# Surrogate-model predictions for known or invented materials (not calculations)

- NaSbO3/KTaO3 on LSAT(001): an ML model of a dielectric-dependent hybrid with spin–orbit coupling (remark: this method failed a lab check) conduction band step from the first layer to the second layer 0.86 eV
- Ba0.5Ca0.5TiO3/PbTi0.75Ge0.25O3 on SrTiO3(001): an ML model of a dielectric-dependent hybrid with spin–orbit coupling (remark: this method failed a lab check) conduction band step from the first layer to the second layer 0.06 eV
- β-(Al0.125Ga0.875)2O3/β-Al0.5In0.5GaO3, pseudomorphic on β-In0.25Ga1.75O3(001): an ML model of a dielectric-dependent hybrid with spin–orbit coupling (remark: this method failed a lab check) conduction band step from the first layer to the second layer -0.12 eV
- Na0.5Ag0.5NbO3/PbTiO3, pseudomorphic on SrHf0.5Ti0.5O3(001): an ML model of a dielectric-dependent hybrid with spin–orbit coupling (remark: this method failed a lab check) conduction band step from the first layer to the second layer 0.31 eV
- Ba0.5Pb0.5TiO3/YLuO3 on BaHf0.25Ti0.75O3(001): an ML model of a dielectric-dependent hybrid with spin–orbit coupling (remark: this method failed a lab check) conduction band step from the first layer to the second layer 3.40 eV
- β-AlGaO3/β-(Al0.75Ga0.25)2O3, pseudomorphic on β-Al0.25Ga1.75O3(−201): an ML model of a dielectric-dependent hybrid with spin–orbit coupling (remark: this method failed a lab check) conduction band step from the first layer to the second layer 0.38 eV
- KTa0.25Sb0.75O3/La0.5Bi0.5Al0.25Lu0.75O3, pseudomorphic on KTaO3(001): an ML model of a dielectric-dependent hybrid with spin–orbit coupling (remark: this method failed a lab check) conduction band step from the first layer to the second layer 2.56 eV
- BaTiO3/SrHfO3, pseudomorphic on PbSn0.5Ti0.5O3(001): an ML model of a dielectric-dependent hybrid with spin–orbit coupling (remark: this method failed a lab check) conduction band step from the first layer to the second layer 2.41 eV
- β-AlIn0.25Ga0.75O3/β-Al1.25In0.25Ga0.5O3, pseudomorphic on β-Ga2O3(001): an ML model of a dielectric-dependent hybrid with spin–orbit coupling (remark: this method failed a lab check) conduction band step from the first layer to the second layer 0.12 eV
- AgNbO3/Sr0.5Pb0.5Hf0.5Ti0.5O3, pseudomorphic on PbTiO3(001): an ML model of a dielectric-dependent hybrid with spin–orbit coupling (remark: this method failed a lab check) conduction band step from the first layer to the second layer 1.35 eV
- PbHf0.5Ge0.5O3/K0.5Na0.5Nb0.5Sb0.5O3, pseudomorphic on Ca0.5Pb0.5Zr0.5Ge0.5O3(001): an ML model of a dielectric-dependent hybrid with spin–orbit coupling (remark: this method failed a lab check) conduction band step from the first layer to the second layer 0.22 eV
- KTaO3/K0.5Ag0.5Ta0.75Nb0.25O3 on Y0.5Bi0.5Al0.5Lu0.5O3(001): an ML model of a dielectric-dependent hybrid with spin–orbit coupling (remark: this method failed a lab check) conduction band step from the first layer to the second layer -0.18 eV
- BiGaO3/Ba0.5Sr0.5Zr0.75Sn0.25O3, pseudomorphic on BaHf0.25Ti0.75O3(001): an ML model of a dielectric-dependent hybrid with spin–orbit coupling (remark: this method failed a lab check) conduction band step from the first layer to the second layer 1.80 eV
- β-Ga2O3/β-Al0.75In0.5Ga0.75O3, pseudomorphic on β-Al0.5In0.25Ga1.25O3(010): an ML model of a dielectric-dependent hybrid with spin–orbit coupling (remark: this method failed a lab check) conduction band step from the first layer to the second layer -0.01 eV
- PbTiO3/BiAl0.25Sc0.75O3 on BiInO3(001): an ML model of a dielectric-dependent hybrid with spin–orbit coupling (remark: this method failed a lab check) conduction band step from the first layer to the second layer 0.63 eV
- β-(Al0.375Ga0.625)2O3/β-Al1.5In0.25Ga0.25O3, pseudomorphic on β-AlIn0.25Ga0.75O3(−201): an ML model of a dielectric-dependent hybrid with spin–orbit coupling (remark: this method failed a lab check) conduction band step from the first layer to the second layer 0.44 eV